ML estimates for possibly hypothetical materials (not first-principles results)

We ran ML-r2SCAN+rVV10 with HSE06 band edges on Zn incorporated on the Mg sublattice (Zn_Mg) in Ag1 Ga1 Mg2 Te4 (space group #121) (remark: further charges may be stable) and found that its donor ionization energy (+/0) is 2.4 eV.
When interstitial H (H_i) in Ge1 Mg1 Mn2 O4 (space group #82) is calculated with ML-DFT-HSE06 (remark: further charges may be stable), the donor ionization energy (+/0) is 0.9 eV.